Estimates for ideal, clean interfaces

{"compound": "C2/m CuAl(11-2) on Pm-3m MgAg(100)", "method": "ML-predicted r2SCAN+rVV10", "work of separation [J m-2]": 2.2}
{"compound": "NiMnSb(111)/LaPb₃(111)", "method": "ML-predicted r2SCAN+rVV10", "work of separation [J m-2]": 1.96}